| compound | symmetry | system | functional | remark | result |
|---|---|---|---|---|---|
| Bi2O2(SeO3) | Aem2 | interstitial Se, in the growth that favours it most | ML-r2SCAN+rVV10 with HSE06 band edges | further charges may be stable | defect formation energy E^f for a mid-gap Fermi level 2.6 eV |
| SrZrSe3 | Pnma | Zr vacancy, in the growth that favours it most | ML-r2SCAN with HSE06 band edges | further charges may be stable | defect formation energy E^f for a mid-gap Fermi level 2.0 eV |
| C15H22O3 | P1, #1 | antisite hydrogen on the oxygen sublattice, under the most favorable growth conditions for the defect | ML-r2SCAN with HSE06 band edges | further charges may be stable | defect formation energy E^f for a mid-gap Fermi level 1.3 eV |
| AlNi2Hf2As | I-42d, #122 | chromium at the arsenic position, under the most favorable growth conditions for the defect | ML-r2SCAN+rVV10 with HSE06 band edges | further charges may be stable | defect formation energy E^f for a mid-gap Fermi level 2.1 eV |
| wurtzstannite SnZnCu2S4 | - | antimony at the tin position, under the most favorable growth conditions for the defect | ML-r2SCAN with HSE06 band edges | further charges may be stable | defect formation energy E^f for a mid-gap Fermi level 1.0 eV |
| ZrMgN2 | I41/amd, #141 | aluminum at the magnesium position, under the most favorable growth conditions for the defect | ML-r2SCAN with HSE06 band edges | further charges may be stable | defect formation energy E^f for a mid-gap Fermi level 0.1 eV |
| PaInCuN3 | Cmcm, #63 | nitrogen-site vacancy, under the most favorable growth conditions for the defect | ML-r2SCAN with HSE06 band edges | further charges may be stable | defect formation energy E^f for a mid-gap Fermi level 1.6 eV |
| TmVO4 | I41/amd | N on O's site, in the growth that favours it most | ML-r2SCAN with HSE06 band edges | further charges may be stable | defect formation energy E^f for a mid-gap Fermi level 3.0 eV |
| YCsS2 | R-3m, #166 | interstitial hydrogen atom | an ML model of the study of a defect (r2SCAN+rVV10, against HSE06's band edges) | further charges may be stable | E_f(defect) at E_F = (E_V + E_C)/2 for the most favorable chemical potentials 1.5 eV |
| Sn2CdMgAs4 | I-4, #82 | cadmium-site vacancy, under the most favorable growth conditions for the defect | ML-r2SCAN+rVV10 with HSE06 band edges | further charges may be stable | defect formation energy E^f for a mid-gap Fermi level 2.0 eV |
| Ga4CdP4S | R3m, #160 | magnesium at the gallium position, under the most favorable growth conditions for the defect | ML-r2SCAN with HSE06 band edges | further charges may be stable | defect formation energy E^f for a mid-gap Fermi level 0.5 eV |
| AlKTeSe | C2/c, #15 | selenium-site vacancy, under the most favorable growth conditions for the defect | ML-r2SCAN+rVV10 with HSE06 band edges | further charges may be stable | defect formation energy E^f for a mid-gap Fermi level 1.4 eV |
| PbCa3Se4 | I-43m, #217 | arsenic at the selenium position | an ML model of the study of a defect (r2SCAN+rVV10, against HSE06's band edges, with one trapped carrier's self-interaction removed) | further charges may be stable | E_f(defect) at E_F = (E_V + E_C)/2 for the most favorable chemical potentials 0.4 eV |
| BeGa2O4 | P4122 | O vacancy, in the growth that favours it most | ML-r2SCAN with HSE06 band edges | further charges may be stable | defect formation energy E^f for a mid-gap Fermi level 0.9 eV |
| BaNi3Se4 | C2/m | Ba vacancy, in the growth that favours it most | ML-r2SCAN+rVV10 with HSE06 band edges | further charges may be stable | defect formation energy E^f for a mid-gap Fermi level 0.9 eV |
| cinnabar HgTe | - | arsenic at the tellurium position, under the most favorable growth conditions for the defect | ML-r2SCAN+rVV10 with HSE06 band edges | further charges may be stable | defect formation energy E^f for a mid-gap Fermi level 0.3 eV |
| LaSeCl | Pmmn, #59 | interstitial hydrogen atom | an ML model of the study of a defect (r2SCAN+rVV10, against HSE06's band edges, with one trapped carrier's self-interaction removed) | further charges may be stable | E_f(defect) at E_F = (E_V + E_C)/2 for the most favorable chemical potentials 1.6 eV |
| Ba3SrSi2 | Ibam | interstitial Si, in the growth that favours it most | ML-r2SCAN with HSE06 band edges | further charges may be stable | defect formation energy E^f for a mid-gap Fermi level 1.1 eV |
| TaInO4 | Pbcn, #60 | antimony at the tantalum position, under the most favorable growth conditions for the defect | ML-r2SCAN with HSE06 band edges | further charges may be stable | defect formation energy E^f for a mid-gap Fermi level 0.1 eV |
| CsSbO2 | C2/c, #15 | sulfur at the oxygen position, under the most favorable growth conditions for the defect | ML-r2SCAN with HSE06 band edges | further charges may be stable | defect formation energy E^f for a mid-gap Fermi level 1.2 eV |
| CdAg2SiTeSe3 | Cm, #8 | phosphorus at the selenium position, under the most favorable growth conditions for the defect | ML-r2SCAN+rVV10 with HSE06 band edges | further charges may be stable | defect formation energy E^f for a mid-gap Fermi level 0.8 eV |
| Cu2SnSeS2 | Cmc21 | Cu on Sn's site, in the growth that favours it most | ML-r2SCAN with HSE06 band edges | further charges may be stable | defect formation energy E^f for a mid-gap Fermi level 1.2 eV |
| Ti2HgCaO6 | R3, #146 | oxygen-site vacancy, under the most favorable growth conditions for the defect | ML-r2SCAN with HSE06 band edges | further charges may be stable | defect formation energy E^f for a mid-gap Fermi level 1.5 eV |
| PbCa2 | Pnma, #62 | lead-site vacancy, under the most favorable growth conditions for the defect | ML-r2SCAN with HSE06 band edges | further charges may be stable | defect formation energy E^f for a mid-gap Fermi level 0.8 eV |
| V2Se5 | Cc | Ge on V's site, in the growth that favours it most | ML-r2SCAN with HSE06 band edges | further charges may be stable | defect formation energy E^f for a mid-gap Fermi level 0.9 eV |
| Ta2Ba4TeO12 | R3m, #160 | oxygen-site vacancy, under the most favorable growth conditions for the defect | ML-r2SCAN with HSE06 band edges | further charges may be stable | defect formation energy E^f for a mid-gap Fermi level 1.8 eV |
| CaSrO2 | I41/amd, #141 | lanthanum at the strontium position, under the most favorable growth conditions for the defect | ML-r2SCAN with HSE06 band edges | further charges may be stable | defect formation energy E^f for a mid-gap Fermi level -1.6 eV |
| GaS | P63/mmc | interstitial H | an ML model of the study of a defect (r2SCAN+rVV10, against HSE06's band edges) | further charges may be stable | E_f(defect) at E_F = (E_V + E_C)/2 for the most favorable chemical potentials 1.9 eV |
| InSrLiF6 | P312, #149 | nickel at the indium position, under the most favorable growth conditions for the defect | ML-r2SCAN with HSE06 band edges | further charges may be stable | defect formation energy E^f for a mid-gap Fermi level -0.1 eV |
| SnCdAg2SeS3 | Cm, #8 | antimony at the sulfur position, under the most favorable growth conditions for the defect | ML-r2SCAN+rVV10 with HSE06 band edges | further charges may be stable | defect formation energy E^f for a mid-gap Fermi level 1.7 eV |
| Ga5SbAs4 | Cmc21, #36 | silicon at the arsenic position, under the most favorable growth conditions for the defect | ML-r2SCAN with HSE06 band edges | further charges may be stable | defect formation energy E^f for a mid-gap Fermi level 0.2 eV |
| MgBe2Cd3Te6 | R-3 | Mg on Be's site, in the growth that favours it most | ML-r2SCAN+rVV10 with HSE06 band edges | further charges may be stable | defect formation energy E^f for a mid-gap Fermi level 0.1 eV |